Machine-learning estimates, not calculations

{"formula": "orthorhombic Ta5B6(010) with a monoclinic Pd5B2(100) overlayer", "xc": "estimated r2SCAN+rVV10", "work of separation per unit area [J/m^2]": 4.2}
{"formula": "hexagonal GaN(11-20) with a tetragonal Pt3Ge(112) overlayer", "xc": "estimated r2SCAN+rVV10", "remark": "this method failed a lab check: work of separation", "work of separation per unit area [J/m^2]": 2.1}
{"formula": "orthorhombic InS(010) with a tetragonal Ti4O5(100) overlayer", "xc": "estimated r2SCAN+rVV10", "remark": "this method failed a lab check: work of separation", "work of separation per unit area [J/m^2]": 2.1}
{"formula": "orthorhombic ThSe2(101) with a L12 Ni3Si(111) overlayer", "xc": "estimated r2SCAN+rVV10", "remark": "this method failed a lab check: work of separation", "work of separation per unit area [J/m^2]": 1.7}